Bi4In2Li4Sr (#71), (011) face | ML-r2SCAN+rVV10 | work function Φ: 3.82 eV
cubic BeS(110)/antifluorite Na2O(110) heterojunction, fit 2 | ML-r2SCAN+rVV10 with HSE06 band edges | VBO (BeS − Na2O): 1.06 eV